Surrogate-model predictions (not calculations):

ML-r²SCAN predicts that CsCl-type LuCu(111) has an E_vac − EF of 3.1 eV.
ML-r2SCAN+rVV10 gives a-Zr0.55In0.25Al0.2O1.78 (remark: a learned potential made the glass) a volumetric mass density of 5.4 g/cc.
ML-PBEsol with spin–orbit coupling predicts that GeTe2 (space group P-3m1, trigonal) has a room-temperature resistivity of 34 μΩ-cm.
ML-r2SCAN+rVV10 gives the PdHg (110)/HfS2 (0001) interface (remark: this method failed a lab check) an interfacial work of separation of 0.6 J/m^2.
ML-r2SCAN+rVV10 gives the Al (100)/Y5Si3 (10-10) interface (remark: this method failed a lab check) an interfacial work of separation of 2.4 J/m^2.
ML-r2SCAN+rVV10 predicts that the Sn (100)/VC (110) interface (remark: this method failed a lab check) has an interfacial work of separation of 2.4 J/m^2.
ML-r2SCAN+rVV10 gives a-Si0.55B0.24Al0.11Y0.1O1.78 (remark: a learned potential made the glass) an elastic modulus of 61 GPa.
ML-RPBE gives MgSi2B2O8(11-2) (space group P-1, triclinic) an Ead of O using RPBE of 2.6 eV.
ML-r²SCAN gives a neutral Zn vacancy in Y4Zn4Sn2Pt3Au6 (space group Ima2) (Zn-rich) a formation enthalpy of 1.0 eV.
ML-r²SCAN predicts that Tc in Cu at 800 K has a grain-boundary segregation free energy ΔG_seg of -0.3 eV.
ML-r2SCAN+rVV10 predicts that the AuAl2 (111)/MoSe2 monolayer contact has an unrelaxed interfacial cleavage energy of 0.6 J/m^2.
ML-r²SCAN gives La2Mg4IrPt (space group Amm2, orthorhombic) a predicted electronic band gap of 0.0 eV.
ML-r2SCAN+rVV10 predicts that Ge8H8I2 (space group C2/m, monoclinic) has a me* of 0.3 m_0.
ML-r2SCAN+U gives Ba2MnWO6 (space group I4/mmm, tetragonal) a bulk elastic modulus of 131 GPa.
ML-r2SCAN+rVV10 gives Al3Sc(111) on Li2SiO3(100) (lithium metasilicate structure) (remark: this method failed a lab check) an interfacial work of separation of 0.5 J/m^2.
ML-r²SCAN predicts that KY2PS2 (space group P-3m1, trigonal) has an E_f of -2.1 eV atom⁻¹.